Machine-learning estimates, not calculations

compound & symmetry & case & functional & remark & result \\
\hline
alpha-quartz SiO2 & - & Te on the O sublattice and interstitial O on neighbouring sites & ML-HSE06 & shallow levels aren't counted & energy of the +1/0 transition below the conduction band bottom 5.33 eV \\
molybdenite (MoS2) & P63/mmc & Li_Mo substitutional defect with interstitial O as its nearest neighbour & estimated HSE06 & - & binding energy (positive if they attract) (Fermi level at mid-gap) 0.91 eV \\
zinc-blende SiGe & F-43m & Pt-on-Si substitution with a single Sb atom replacing Si as its nearest neighbour, an ordered alloy & ML-estimated HSE06 & - & binding energy for all-neutral constituents 0.82 eV \\
4H-SiC & P63mc & nearest-neighbor pair of a K_C substitution and Be replacing a Si atom & estimated HSE06 & - & binding energy (positive if they attract) (Be_Si(-2) + K_C(-1) → Be_Si–K_C(-3)) 0.79 eV \\
diamond cubic Si & Fd-3m & H interstitial and interstitial Cu side by side & estimated HSE06 & - & binding energy when E_F lies at mid-gap 0.84 eV \\
2H-WSe2 & P63/mmc & Mg on W's site next to P on Se's site & ML-HSE06 & - & pair binding energy at total charge -2 -0.12 eV \\
wurtzite GaN & - & C_Ga-Ni_i pair & ML-HSE06 & shallow levels aren't counted & CBM-referenced depth of ε(0/-1) 0.02 eV \\
cubic Sc2O3 & - & complex of Sb at a Sc site and interstitial H & surrogate HSE06 & - & binding energy (positive if they attract) (Sb_Sc(+2) + H_i(+1) → Sb_Sc–H_i(+3)) -0.42 eV \\